Estimated by a model fitted to DFT

[ML-HSE06] monoclinic HfO2, Br_O-V_O pair (remark: shallow levels aren't counted): +2/+1 thermodynamic level (from VBM) = 3.9 eV
[ML-estimated HSE06] 4H-SiC (P63mc), N on Si's site next to P on C's site (remark: shallow levels aren't counted): position of the +2/+1 level above the VBM = 1.14 eV